Estimated by a model fitted to DFT

tetragonal HfH2(101)/WC-type ZrTe(10-11) stack by ML-estimated r2SCAN+rVV10 -> work of separation 2 J/m²
monoclinic TiO(20-1)/rock-salt InTe(111) stack by ML-estimated r2SCAN+rVV10 -> work of separation 1.7 J/m²
tetragonal FePd(001)/C15 HfMo2(100) stack by ML-estimated r2SCAN+rVV10 -> work of separation 5.2 J/m²
Fm-3m HfC(100) on R-3m YOF(0001) by ML-estimated r2SCAN+rVV10 (remark: this method failed a lab check: work of separation) -> work of separation 0.9 J/m²
P21/c NdPO4(001) on Fm-3m HfO2(111) by ML-estimated r2SCAN+rVV10 -> work of separation 1.3 J/m²
tetragonal Sr4P2O(001)/tetragonal AgTaF6(001) stack by ML-estimated r2SCAN+rVV10 -> work of separation 1.5 J/m²
CsCl-type NdCd(110)/CsCl-type NdZn(100) stack by ML-estimated r2SCAN+rVV10 -> work of separation 2.2 J/m²
AgMg(110)/CaCO3(10−14) (calcite structure) interface by ML-estimated r2SCAN+rVV10 (remark: this method failed a lab check: a work of adhesion's change between two substrates) -> work of separation 0.7 J/m²